Machine-learning estimates, not calculations

Task: estimate the ML-predicted DFT-HSE06 result for the tellurium-magnesium pair (Te(Si)–Mg(Si)) in 4H-SiC.
Answer: pairing energy for (Mg(Si)–Te(Si))⁰ from Mg(Si)²⁻ + Te(Si)²⁺ (energy cost of separating the pair) 1.83 eV